Task: estimate the ML-HSE06 + spin-orbit coupling result for an Al₀.₁₂₅Ga₀.₈₇₅As₀.₅P₀.₅/In₀.₂₅Ga₀.₇₅As₀.₃₁₂₅P₀.₆₈₇₅ heterostructure, pseudomorphic on In₀.₄₃₇₅Al₀.₅₆₂₅P(001) (remark: this method failed a lab check).
Answer: conduction band lineup (In₀.₂₅Ga₀.₇₅As₀.₃₁₂₅P₀.₆₈₇₅ measured from Al₀.₁₂₅Ga₀.₈₇₅As₀.₅P₀.₅) -0.11 eV

Task: estimate the ML-HSE06 + spin-orbit coupling result for an AlSb₀.₁₈₇₅As₀.₈₁₂₅/Ga₀.₅₆₂₅In₀.₄₃₇₅As heterostructure, pseudomorphic on GaSb(001) (remark: this method failed a lab check).
Answer: conduction band lineup (In₀.₄₃₇₅Ga₀.₅₆₂₅As measured from AlAs₀.₈₁₂₅Sb₀.₁₈₇₅) -0.73 eV

Task: estimate the ML-HSE06 + spin-orbit coupling result for an InSb₀.₂₅As₀.₇₅/AlSb₀.₅As₀.₅ heterostructure, pseudomorphic on GaSb(001) (remark: this method failed a lab check).
Answer: conduction band lineup (AlAs₀.₅Sb₀.₅ measured from InAs₀.₇₅Sb₀.₂₅) 1.00 eV

Task: estimate the ML-HSE06 + spin-orbit coupling result for an In₀.₁₂₅Ga₀.₈₇₅As₀.₁₂₅Sb₀.₈₇₅/In₀.₈₇₅Al₀.₁₂₅As₀.₇₅Sb₀.₂₅ heterostructure, pseudomorphic on InP(001) (remark: this method failed a lab check).
Answer: conduction band lineup (In₀.₈₇₅Al₀.₁₂₅As₀.₇₅Sb₀.₂₅ measured from In₀.₁₂₅Ga₀.₈₇₅As₀.₁₂₅Sb₀.₈₇₅) -0.61 eV

Task: estimate the ML-HSE06 + spin-orbit coupling result for a Ga₀.₉₃₇₅Al₀.₀₆₂₅As/Ga₀.₇₅Al₀.₂₅As heterostructure, pseudomorphic on GaP(001) (remark: this method failed a lab check).
Answer: conduction band lineup (Al₀.₂₅Ga₀.₇₅As measured from Al₀.₀₆₂₅Ga₀.₉₃₇₅As) -0.02 eV

Q: What does ML-HSE06 + spin-orbit coupling give for a MgSe₀.₁₈₇₅S₀.₈₁₂₅/tin heterostructure, pseudomorphic on Ge(110) (remark: this method failed a lab check)?
A: The conduction band lineup (Sn measured from MgS₀.₈₁₂₅Se₀.₁₈₇₅) is -0.58 eV.

Q: What does ML-HSE06 + spin-orbit coupling give for In0.4375Ga0.5625As0.0625P0.9375/GaAs0.8125P0.1875 on Si0.75Ge0.25(001) (remark: this method failed a lab check)?
A: The conduction band lineup (GaAs₀.₈₁₂₅P₀.₁₈₇₅ measured from In₀.₄₃₇₅Ga₀.₅₆₂₅As₀.₀₆₂₅P₀.₉₃₇₅) is 0.03 eV.

Q: What does ML-HSE06 + spin-orbit coupling give for a Si₀.₅₉₃₇₅Ge₀.₂₈₁₂₅Sn₀.₁₂₅/Ge₀.₁₂₅Si₀.₈₇₅ heterostructure, pseudomorphic on Hg₀.₄₃₇₅Cd₀.₅₆₂₅S(001) (remark: this method failed a lab check)?
A: The conduction band lineup (Si₀.₈₇₅Ge₀.₁₂₅ measured from Si₀.₅₉₃₇₅Ge₀.₂₈₁₂₅Sn₀.₁₂₅) is -0.31 eV.

Q: What does ML-HSE06 + spin-orbit coupling give for an In₀.₅Ga₀.₅As₀.₇₅Sb₀.₂₅/Ga₀.₅Al₀.₅As heterostructure, pseudomorphic on InP(001) (remark: this method failed a lab check)?
A: The conduction band lineup (Al₀.₅Ga₀.₅As measured from In₀.₅Ga₀.₅As₀.₇₅Sb₀.₂₅) is 0.61 eV.

Q: What does ML-HSE06 + spin-orbit coupling give for GaAs0.5625Sb0.4375/Zn0.9375Mg0.0625Se on InP(001) (remark: this method failed a lab check)?
A: The conduction band lineup (Zn₀.₉₃₇₅Mg₀.₀₆₂₅Se measured from GaAs₀.₅₆₂₅Sb₀.₄₃₇₅) is 0.14 eV.

Task: estimate the ML-HSE06 + spin-orbit coupling result for an In₀.₃₇₅Al₀.₂₅Ga₀.₃₇₅N/In₀.₃₁₂₅Al₀.₄₃₇₅Ga₀.₂₅N heterostructure, pseudomorphic on AlN(0001) (remark: this method failed a lab check).
Answer: conduction band lineup (In₀.₃₁₂₅Al₀.₄₃₇₅Ga₀.₂₅N measured from In₀.₃₇₅Al₀.₂₅Ga₀.₃₇₅N) 0.25 eV

Task: estimate the ML-HSE06 + spin-orbit coupling result for an In₀.₈₁₂₅Ga₀.₁₈₇₅As₀.₆₈₇₅P₀.₃₁₂₅/Ga₀.₃₁₂₅Al₀.₆₈₇₅As heterostructure, pseudomorphic on GaAs(001) (remark: this method failed a lab check).
Answer: conduction band lineup (Al₀.₆₈₇₅Ga₀.₃₁₂₅As measured from In₀.₈₁₂₅Ga₀.₁₈₇₅As₀.₆₈₇₅P₀.₃₁₂₅) 0.71 eV